| compound | space group | case | functional | remark | result |
|---|---|---|---|---|---|
| ordered Ga0.875In0.125P | Pmmm | - | ML-r2SCAN meta-GGA | - | αV/3 at 300 K 5.6 10⁻⁶/K |
| Ba6Ti3In5Pt6Rh3Au3 | Pmm2 | - | ML-r2SCAN meta-GGA | - | ωp 2.46 eV |
| amorphous Te-As-Ge-Si-S (30 at.% As, 15 at.% Ge, 12 at.% Si and 7 at.% S, balance Te) | - | - | ML-r2SCAN+D3 | a learned potential made the glass | E_form 0.03 eV/atom |
| BiNi2Au5O12 | Cm | - | ML-r2SCAN+U | - | bulk modulus K 70 GPa |
| La(001) on top of TiN(001) | - | - | ML-r2SCAN+rVV10 | this method failed a lab check | interface separation energy 1.79 J/m² |
| (110)-oriented MnNa2TaS4 surface | P-42m | - | ML-r2SCAN+rVV10 | - | γ_surf 0.38 J/m² |
| Ti3H4N3OCsS3 | P-1 | - | ML-r2SCAN+rVV10 | - | G 17.0 GPa |
| Mn2AlPdAu2 | Pm | - | ML-r2SCAN meta-GGA | - | electrical resistivity at 300 K 16.2 μΩ·cm |
| Fe2VP4 | P-1 | - | ML-r2SCAN meta-GGA | - | heat of formation -0.47 eV/atom |
| (201)-oriented Li3AuO3 surface | P42/mnm | - | ML-r2SCAN meta-GGA | - | IP 4.93 eV |
| P63/mmc Ti3SiC2(0001) on Fm-3m PbTe(100) | - | - | ML-r2SCAN+rVV10 with HSE06 band edges | this method failed a lab check | n-SBH -0.15 eV |
| Ga0.6875In0.3125As/Ga0.75In0.25P heterostructure on a (110) Ge substrate | - | - | ML-HSE06 + SOC | this method failed a lab check | Ec(second layer) - Ec(first layer) 0.46 eV |
| (-314)-oriented Ga3Ag3Te4S2 surface | P1 | from the bulk band edges | ML-r2SCAN meta-GGA | - | IP 5.41 eV |
| Co5RhPt2 | I4mm | - | ML-r2SCAN meta-GGA | - | heat of formation -0.04 eV/atom |
| amorphous Te-Se-In-Ge (22 at.% Se, 8 at.% In and 7 at.% Ge, balance Te) | - | - | ML-r2SCAN+rVV10 | a learned potential made the glass | E_form -0.04 eV/atom |
| Cu2BeGeSe2S2 | Fmm2 | - | ML-r2SCAN meta-GGA | - | electronic part of the relative permittivity (εel) 9.1 |
| SrMg3(CO3)4 | R32 | interstitial O | ML-r2SCAN with HSE06 band edges | further charges may be stable | transition level ε(0/-1) measured from the VBM 2.66 eV |
| AcAlO3 | Pba2 | - | ML-r2SCAN meta-GGA | - | high-frequency dielectric constant ε∞ (r2SCAN) 3.96 |
| (100)-oriented MgTiV4O10 surface | Imm2 | - | ML-r2SCAN+U | - | γ_surf 0.97 J/m² |
| R-3m ScAlCO(01-12)/Pnma LaYO3(001) heterojunction | - | - | ML-r2SCAN+rVV10 with HSE06 band edges | - | Ev(film) - Ev(substrate) 3.33 eV |
| amorphous Sb-S-Te-Ge-As (23 at.% S, 23 at.% Te, 9 at.% Ge and 6 at.% As, balance Sb) | - | - | ML-HSE06 hybrid DFT | a learned potential made the glass | predicted electronic band gap ignoring tail states 1.47 eV |
| (010)-oriented Ta2O5 surface | C2 | from the bulk band edges | ML-r2SCAN meta-GGA | - | IP 7.84 eV |
| SrPdO3 | R-3c | - | ML-GGA-PBEsol | - | electrical resistivity at 300 K 62 μΩ·cm |
| (10-1)-oriented double perovskite Ca2LaTaO6 surface | - | - | ML-r2SCAN meta-GGA | - | ΔE_ads(H2O) at the r²SCAN level -0.99 eV |
| La2Ni4CuSi3 | Cm | - | ML-r2SCAN meta-GGA | - | G 40.9 GPa |
| Pb2SbF | R-3m | - | ML-HSE06 hybrid DFT | - | predicted energy gap 0.00 eV |
| Cs4TaNb3O12 | R3 | - | ML-HSE06 hybrid DFT | - | low-frequency dielectric constant 22.9 |
| SrNi4Ga6 | P-6m2 | (20-21) surface | ML-r2SCAN meta-GGA | - | workfunction 3.83 eV |
| Ba8Bi4Se7S7 | C2 | - | ML-HSE06 with spin-orbit coupling | - | predicted energy gap 1.56 eV |
| (110)-oriented SrAs2O4 surface | P42/mbc | from the bulk band edges | ML-HSE06 hybrid DFT | - | IP 6.42 eV |
| (110)-oriented Be2AlZn2BTe5As surface | P-1 | - | ML-GGA-PBEsol | - | γ_surf 0.38 J/m² |
| P63/mmc Co(0001)/C2/m Y2Si2O7(110) | - | - | ML-r2SCAN+rVV10 | this method failed a lab check | work of separation per unit area 1.07 J/m² |